BaYSi4N7 (space group P63mc) by ML-r2SCAN meta-GGA → ε(0) 12.9